Estimated by a model fitted to DFT

Compound, Symmetry, System, Method, Remark, Result
monoclinic Ga2O3, -, nearest-neighbour pair of one W atom in place of a host Ga atom and one Li atom in place of a host Ga atom, estimated HSE06, -, equilibrium binding energy at the conduction band's bottom 0.4 eV
α-Al2O3, -, Be substituting for Al next to a single Ge atom replacing Al, estimated HSE06, -, binding energy of the complex formed via Be_Al(+1) + Ge_Al(+1) → Be_Al–Ge_Al(+2) -0.12 eV
monoclinic ZrO2, -, Re_Zr-Y_Zr pair, ML-predicted HSE06, -, binding energy (positive if they attract) (between neutral defects) 3.52 eV
SiC, F-43m, "0 state of In_C bound to a nearest-neighbour C vacancy, 3C", estimated r2SCAN, -, migration energy 6.32 eV
bulk 2H-WSe2, -, complex of Ta occupying one W site and the O_Se substitutional defect at nearest-neighbour separation, surrogate HSE06, shallow levels aren't counted, transition level above valence band (0/-1) 0.07 eV
MgO, Fm-3m, "substitutional Sr on the Mg sublattice diffusing with a Mg vacancy in charge state -2, rock-salt", ML-estimated r2SCAN, -, activation energy for migration 2.46 eV
bixbyite In2O3, -, Sc occupying one In site next to Si at a site normally held by In, surrogate HSE06, -, fixed-charge binding energy (q = +1) 0.16 eV
"Hf0.5Zr0.5O2 in hafnia's polar orthorhombic form, with Hf and Zr in alternate (001) planes", -, Hf substituting for O next to Sr on the Zr site, estimated HSE06, -, complex binding energy with E_F at mid-gap 2.16 eV
HfO2, Pca21, "I on the O site paired with a O vacancy carrying total charge +1, polar orthorhombic", surrogate HSE06, -, migration energy 3.01 eV
Si, Fd-3m, "vanadium migration by the vacancy mechanism, diamond-cubic, on Si's site, paired with a vacancy of Si, charge +2", ML-predicted r²SCAN, -, migration barrier 1.82 eV
wurtzite BeO, -, Sb_int with charge +3, ML-predicted r2SCAN, -, rate-limiting migration barrier 2.47 eV
BAs, -, "Mn interstitial in the +1 charge state, zinc-blende", ML-predicted r2SCAN, -, migration barrier 1.87 eV
diamond-cubic Ge, Fd-3m, nearest-neighbor pair of a lithium atom at an interstitial site and an Au_Ge substitution, ML-predicted HSE06, -, "binding energy, neutral complex from neutral partners 1.09 eV"
wurtzite GaN, -, nearest-neighbour configuration of a single Ga vacancy and a single In atom replacing Ga, ML-predicted HSE06, -, defect-pair binding energy for In_Ga(0) + v_Ga(-2) → In_Ga–v_Ga(-2) 0.12 eV
HfSiO4, I41/amd, nearest-neighbour pair of S substituting for O and the B_Si substitutional defect, ML-estimated HSE06, -, "energy lowering upon pairing, B_Si(+1) + S_O(+2) → B_Si–S_O(+3) 4.56 eV"
BN, P63/mmc, "Br migration by the vacancy mechanism, hexagonal, on N's site, paired with a vacancy of N, charge +1", estimated r2SCAN, -, rate-limiting migration barrier 5.78 eV
alpha-quartz SiO2, -, nearest-neighbour configuration of the P_Si substitutional defect and Sr occupying one Si site, ML-estimated HSE06, -, pair binding energy (P_Si(-1) + Sr_Si(-2) → P_Si–Sr_Si(-3)) -0.08 eV
InGaAs2, P-4m2, "interstitial W diffusion, ordered zinc-blende, charge +1", ML-estimated HSE06, -, migration energy 0.94 eV
zinc-blende GaAs, F-43m, As vacancy beside Ti replacing a Ga atom, ML-HSE06, -, binding energy (positive if they attract) (Ti_Ga(0) + v_As(-1) + e⁻ → Ti_Ga–v_As(-2)) 0.8 eV
zinc-blende GaSb, F-43m, aluminum atom occupying a gallium site paired with a missing gallium atom, estimated HSE06, -, pair binding energy for a Fermi level at mid-gap 0.06 eV
WS2, P63/mmc, "interstitial chromium diffusion, bulk 2H, charge 0", ML-r2SCAN, -, activation energy for migration 1.12 eV
tetragonal SrTiO3, I4/mcm, Cu on Sr's site next to Lu on Sr's site, ML-estimated HSE06, -, reaction energy gain for Cu_Sr(-1) + Lu_Sr(+1) → Cu_Sr–Lu_Sr(0) -0.03 eV
Sc2O3, Ia-3, "mobile interstitial Ge in charge state +4, bixbyite", ML-HSE06, -, migration barrier 2.07 eV
wurtzite AlN, -, one Hf atom in place of a host Al atom paired with substitutional Fe on the Al site at nearest-neighbour distance, ML-predicted HSE06, -, binding energy for all-neutral constituents 2.41 eV